a Rh3Mg electrode on a-HfSiO4 was studied in ML-r2SCAN (remark: a learned potential made the glass; this method failed a lab check), where its effective workfunction Φ_eff equals 4.21 eV.